Q: What does ML-r2SCAN+rVV10 with HSE06 band edges give for K(110) on LiTaO3(10−10) (lithium niobate structure)?
A: The φ$_{Bn}$ is 0.27 eV.

Task: estimate the ML-r2SCAN+rVV10 with HSE06 band edges result for the Sc$_2$Si$_2$O$_7$(110) (thortveitite type)–Fe(110) interface.
Answer: φ$_{Bn}$ 1.82 eV